* CoNRh [Cmcm]: ML-r2SCAN log moment slope with log volume 1.65
* Gd2CoO3Cl2 [P-1]: ML-r2SCAN+U+rVV10 log moment slope with log volume 0.03